Estimates for ideal, clean interfaces

At the surrogate r2SCAN+rVV10 level, Fm-3m YP(100) on R-3m KSmS2(10-14) (remark: this method failed a lab check: work of separation) shows a work of separation of 0.5 J/m².
According to surrogate r2SCAN+rVV10, a film of NbN(10-10) (P-6m2) on LaPd3(110) (Pm-3m) has a work of separation of 2.28 J/m².
At the surrogate r2SCAN+rVV10 level, Mg(0001) on LaScO3(001) (remark: this method failed a lab check: a work of adhesion's change between two substrates) shows a work of separation of 1.05 J/m².
At the surrogate r2SCAN+rVV10 level, a film of Ge(110) (Fd-3m) on GaP(100) (F-43m) shows a work of separation of 1.58 J/m².
At the surrogate r2SCAN+rVV10 level, P63/mcm Ti5Si3(0001) on P63/mmc Nd(0001) shows a work of separation of 2.74 J/m².
According to surrogate r2SCAN+rVV10, a film of PrMg2(111) (Fd-3m) on SrMg(111) (Pm-3m) has a work of separation of 1.61 J/m².
According to surrogate r2SCAN+rVV10, Pmmm KAuO2(010) on Fd-3m ZnGa2O4(100) has a work of separation of 0.98 J/m².
At the surrogate r2SCAN+rVV10 level, Fd-3m MgCu2(100) on P63/m Nb3Se4(11-20) shows a work of separation of 1.16 J/m².
At the surrogate r2SCAN+rVV10 level, a film of NiSb2(010) (Pnnm) on TlCl(110) (Pm-3m) (remark: this method failed a lab check: work of separation) shows a work of separation of 0.45 J/m².
At the surrogate r2SCAN+rVV10 level, a film of HoTl(100) (Pm-3m) on V3B4(001) (Immm) shows a work of separation of 3.53 J/m².
At the surrogate r2SCAN+rVV10 level, a film of GaN(10-10) (P63mc) on MgGeAs2(100) (I-42d) shows a work of separation of 1.5 J/m².
At the surrogate r2SCAN+rVV10 level, a film of ScB2(10-11) (P6/mmm) on InSb(110) (F-43m) (remark: this method failed a lab check: work of separation) shows a work of separation of 1.44 J/m².